{"formula": "monoclinic FeSeS", "sg": "No. 10", "case": "temperature: 300", "xc": "ML-r²SCAN", "mean lattice thermal conductivity with one isotope of each element at 300 K by the Boltzmann equation in r2SCAN [W/(m K)]": 27.5}
{"formula": "rhombohedral TbKS2", "sg": "No. 166", "case": "at 300 K", "xc": "ML-r2SCAN+rVV10", "isotopically pure lattice thermal conductivity [W/(m K)]": 5.2}
{"formula": "orthorhombic TaScSr4O8", "sg": "No. 65", "case": "at 300 K", "xc": "ML-r²SCAN", "isotopically pure lattice thermal conductivity [W/(m K)]": 2.82}
{"formula": "double perovskite RuYSr2O6", "case": "at 300 K", "xc": "ML-r²SCAN", "isotopically pure lattice thermal conductivity [W/(m K)]": 3.3}
{"formula": "orthorhombic SnThNSeAt", "sg": "No. 59", "case": "temperature: 300", "xc": "ML-r2SCAN+rVV10", "mean lattice thermal conductivity with one isotope of each element at 300 K by the Boltzmann equation in r2SCAN [W/(m K)]": 2.81}
{"formula": "tetragonal RhMoGeO6", "sg": "No. 102", "case": "at 300 K", "xc": "ML-r2SCAN+U", "isotopically pure lattice thermal conductivity [W/(m K)]": 26.6}
{"formula": "monoclinic SnCs2Te4", "sg": "No. 12", "xc": "ML-r²SCAN", "mean lattice thermal conductivity with one isotope of each element at 300 K by the Boltzmann equation in r2SCAN [W/(m K)]": 0.304}
{"formula": "orthorhombic Ti2PtO6", "sg": "No. 30", "xc": "ML-r²SCAN", "mean lattice thermal conductivity with one isotope of each element at 300 K by the Boltzmann equation in r2SCAN [W/(m K)]": 9.4}
{"formula": "tetragonal InCuSiPo4", "sg": "No. 82", "case": "temperature: 300", "xc": "ML-r2SCAN+rVV10", "mean lattice thermal conductivity with one isotope of each element at 300 K by the Boltzmann equation in r2SCAN [W/(m K)]": 2.66}
{"formula": "La3Al3Cd5O14", "sg": "P1", "xc": "ML-r²SCAN", "mean lattice thermal conductivity with one isotope of each element at 300 K by the Boltzmann equation in r2SCAN [W/(m K)]": 1.42}
{"formula": "Tl4YAc3S8", "sg": "R-3m", "case": "at 300 K", "xc": "ML-r2SCAN+rVV10", "isotopically pure lattice thermal conductivity [W/(m K)]": 1.00}
{"formula": "tetragonal BeZn3O4", "sg": "No. 121", "xc": "ML-r²SCAN", "mean lattice thermal conductivity with one isotope of each element at 300 K by the Boltzmann equation in r2SCAN [W/(m K)]": 25.5}
{"formula": "tetragonal C9H13NO3", "sg": "No. 135", "xc": "ML-r²SCAN", "mean lattice thermal conductivity with one isotope of each element at 300 K by the Boltzmann equation in r2SCAN [W/(m K)]": 1.58}
{"formula": "Na2Al2Si3O10·2H2O", "sg": "Fdd2", "case": "at 300 K", "xc": "ML-r²SCAN", "isotopically pure lattice thermal conductivity [W/(m K)]": 2.00}
{"formula": "monoclinic AuRbH4", "sg": "No. 15", "case": "temperature: 300", "xc": "ML-r²SCAN", "mean lattice thermal conductivity with one isotope of each element at 300 K by the Boltzmann equation in r2SCAN [W/(m K)]": 1.21}
{"formula": "triclinic CaSb2F12", "sg": "No. 2", "case": "at 300 K", "xc": "ML-r2SCAN+rVV10", "isotopically pure lattice thermal conductivity [W/(m K)]": 0.89}